ML-r2SCAN+rVV10 gives Sc2Zn6Ag2Se5O5 (Pc) (remark: without LO-TO splitting) a highest phonon wavenumber at q = 0 (without LO–TO splitting) of 631 cm-1.
ML-DFT (r2SCAN) predicts that a (112)-oriented tetragonal LiReO<sub>4</sub> surface (I4<sub>1</sub>/acd) has a surface energy per unit area of 0.22 J m⁻².